Estimated by a model fitted to DFT

NbN (10-12) (P-6m2)/Sn (100) (I4_1/amd) stack
functional: surrogate r2SCAN+rVV10
ideal work of separation: 2.86 J m⁻²

AlSb (111)B (F-43m)/BaF2 (111) (Fm-3m) stack
functional: surrogate r2SCAN+rVV10
ideal work of separation: 0.64 J m⁻²

NbGa3 (001) (I4/mmm)/TaSi2 (10-10) (P6_422) stack
functional: surrogate r2SCAN+rVV10
ideal work of separation: 3.11 J m⁻²

HfZrO4 (001) (P2_1) [ferroelectric hafnia (100)]/Ba3W2O9 (01-12) (R-3c) stack
functional: surrogate r2SCAN+rVV10
ideal work of separation: 0.82 J m⁻²

CuCl (110) (F-43m)/Bi2Te2Se (0001) (R-3m) stack
functional: surrogate r2SCAN+rVV10
ideal work of separation: 0.26 J m⁻²

CoSi2 (111) (Fm-3m)/Cd (0001) (P6_3/mmc) stack
functional: surrogate r2SCAN+rVV10
ideal work of separation: 1.34 J m⁻²

Fm-3m NaCl(110) on Fd-3m Bi2Sn2O7(110)
functional: surrogate r2SCAN+rVV10
ideal work of separation: 0.44 J m⁻²

Ni2Si (001) (Pnma)/Mg (0001) (P6_3/mmc) stack
functional: surrogate r2SCAN+rVV10
ideal work of separation: 2.83 J m⁻²

Mo3Ga (100) (Pm-3n)/YGa2 (0001) (P6/mmm) stack
functional: surrogate r2SCAN+rVV10
ideal work of separation: 3.38 J m⁻²

LuIr2 (111) (Fd-3m)/Ta (111) (Im-3m) stack
functional: surrogate r2SCAN+rVV10
ideal work of separation: 5.25 J m⁻²

Rh (100) (Fm-3m)/PdCu3 (110) (Pm-3m) stack
functional: surrogate r2SCAN+rVV10
ideal work of separation: 4.29 J m⁻²

Zn (10-10) (P6_3/mmc)/CuAl2 (110) (I4/mcm) stack
functional: surrogate r2SCAN+rVV10
ideal work of separation: 1.7 J m⁻²